ordered Mg1.5Zn1.5Au2 (space group Pm, monoclinic) / ML-r²SCAN / absorption cross section per unit volume of a small sphere in water from 400 to 700 nm: 13.5 μm²/μm³
Na2GeO3 (space group P31, trigonal) / ML-HSE06 / predicted smallest direct gap: 4.98 eV
LaAu3S3 (space group Fddd, orthorhombic) / ML-r2SCAN+rVV10 / elastic stiffness C12: 35 GPa
Th2MgFe3 (space group C2/m) / ML-r²SCAN / average volume per atom: 20.1 Å³/atom
LiGe2(AsS4)3 (space group Cm, monoclinic) / ML-r²SCAN / predicted smallest direct gap: 2.10 eV
K3Ni2F7 (space group C2) / ML-r2SCAN+U / specific heat at constant volume at 298 K: 0.722 J/g·K
Zr2Ni9Al (space group P4/mmm) / ML-r²SCAN / absorptance averaged over the solar spectrum in the opaque limit: 38.8 %
Sm2InS (space group R-3m, rhombohedral) / ML-r2SCAN+rVV10 / largest principal plasma frequency: 3.96 eV
Al4In6As9N (space group I4/mmm, tetragonal) / ML-r²SCAN / vibrational free energy at 200 K: 6.6 meV/atom
MoP2 (space group C2/m) / ML-r²SCAN / R at λ = 650 nm: 44.3 %
Mg2TiRh3 (space group Cmmm) / ML-r²SCAN / mean imaginary part of the interband dielectric function from 800 to 2500 nm: 34.3
KPdTeO6 (space group P-31c, trigonal) / ML-r²SCAN / daylight transmission at 10 nm thickness: 90 %
Sr2ZnSb2 (space group Ibam, orthorhombic) / ML-r2SCAN+rVV10 / vibrational free energy at 298 K: -56 meV/atom
ordered AuIn0.25Ga0.75 (space group Pmm2, orthorhombic) / ML-r²SCAN / localized surface plasmon resonance quality factor −ε_1/ε_2 at 633 nm: 1.00
TiP2Se6 (space group R3, rhombohedral) / ML-r²SCAN / Debye temperature T_D: 201 K
Ni5Te8 (space group C2/m, monoclinic) / ML-r²SCAN / shear wave velocity: 1.91 km s⁻¹
ZnGeSbAs (space group R3m) / ML-r2SCAN+rVV10 / vibrational free energy at 1000 K: -428 meV/atom
PbSr2IrO6 (space group P21/c, monoclinic) / ML-r²SCAN / m*_DOS,h: 2.92 mₑ
ordered Ta0.5Nb0.5W (space group F-43m, cubic) / ML-r²SCAN / localized surface plasmon resonance quality factor −ε_1/ε_2 at 633 nm: 0.11
Hg4Pt2PdGe (space group P-43m) / ML-r²SCAN / real part ε_1 of the complex permittivity for 633 nm light: -0.7
Zr2CoYBi2 (space group Pm, monoclinic) / ML-r2SCAN shifted to the HSE06 gap / direct optical absorption coefficient α at λ = 589 nm: 38.7 per μm
KRbAgP (space group Cmc21), at 300 K / ML-r2SCAN+rVV10 / median τ of heat-carrying phonons: 7.5 ps
SrTi (space group P63/mmc, hexagonal) / ML-r2SCAN+rVV10 / imaginary part of the interband dielectric function at 0.5 eV: 42.9
Ba2MgRu3Ge4 (space group P-4m2, tetragonal) / ML-r²SCAN / real part ε_1 of the complex permittivity for 633 nm light: 1.4
Zr2RhPtIn4 (space group Amm2, orthorhombic) / ML-r²SCAN / elastic stiffness C11: 168 GPa
Na8Al8SiGe7 (space group C2/m, monoclinic) / ML-r²SCAN / Debye temperature T_D: 361 K
Li2CoMn3O8 (space group C2/m) / ML-r2SCAN+U / ΔE to next CB (same spin): 0.25 eV
Sr3SnS4 (space group I-43m) / ML-HSE06+D3 / average volume per atom: 25.4 Å³/atom
Zn6FeCu4Ni (space group P4/mmm) / ML-r²SCAN / largest sphere-integrated spin magnetic moment: 2.81 μ_B
Si5S8 (space group P-1) / ML-r²SCAN / elastic stiffness C33: 36 GPa
Pb6WO6(ScO3)2 (space group Cmcm, orthorhombic) / ML-r2SCAN+SOC / spin splitting Δ_CB: 0.0 meV
CsSi (space group I41/acd, tetragonal) / ML-r2SCAN shifted to the HSE06 gap / refractive index perpendicular to the c axis at 589 nm: 3.39